# ML estimates for real and hypothetical materials

We ran ML-r2SCAN on MgS₂Zn in R3m, rhombohedral and found that its predicted gap slope with log volume is -4.3 eV. When C₁₆H₁₇F₃N₂O₂ in P1̄, triclinic is calculated with ML-r2SCAN+rVV10, the predicted gap slope with log volume is 0.8 eV.